These calculated values have been blurred a little, so none is exact

wurtzite AlN, O_N-Zn_Al complex by approximate HSE06 (remark: at or just beyond a band edge in HSE06) -> transition level for 0/-2 relative to the VBM 5.51 eV
monoclinic ZrO2 in P21/c, O vacancy next to the La-on-Zr substitution by approximate HSE06 -> binding energy (positive if they attract) (La_Zr(-1) + v_O(+1) → La_Zr–v_O(0)) 1.24 eV